Estimates, from a fitted model

# ML-estimated zero-frequency dielectric constant; ML-estimated formation enthalpy [eV per atom]; ML-estimated melting point [K]; ML-estimated band gap [electronvolts]
Li2CaAl2CO7: 7.7 -2.8 1408 6.8
RbH4SNO4: 5.1 -1.2 560 6.4
TmB2RhO6: 9.5 -2.6 1757 2.9
Sr3Er4O9: 18.6 -3.6 2438 5.5
Mg0.8Zn0.2O: 11.3 -2.9 2459 6.0
Gd2MgMnO6: 19.2 -3.2 2084 2.6
K4Li2Rh4SO12: 7.9 -1.6 1194 2.1
Ni0.7Sr0.3MnO3: 17.0 -1.9 1683 1.3
MnNi4W2O10: 14.4 -1.8 1681 2.4
Gd3Yb5O12: 16.9 -3.8 2538 4.6
Y6Cr2CuS13: 14.5 -1.9 1641 1.5
hexagonal Al0.62B0.38N [No. 186]: 9.5 -1.4 1967 6.0
tetragonal La2MnCo2O7 [No. 113]: 19.4 -2.6 1670 1.1
Y2SnPtO7: 14.7 -2.6 2012 2.5
melilite-type Ca2MgGe2O7: 12.6 -2.7 1615 5.5
Co0.28Mn0.72Cr2O4: 10.8 -2.3 2261 2.7
rhombohedral LuGa2O4 [No. 166]: 12.1 -2.8 2063 4.5
OsBr2Cl2: 5.6 -0.46 497 1.3
tetragonal PbTe0.88Hf0.12O3 [No. 99]: 35.9 -1.4 1083 3.3
ScAg2F5: 9.2 -2.7 917 4.4
Ca2Ge2PdO7: 11.2 -2.3 1535 2.9
Na1.8Ag0.2MoO4: 7.3 -2.0 986 3.4
Ni2TiO4: 11.2 -2.1 2041 2.8
Ba3LaSb3O12: 16.6 -2.6 1857 3.8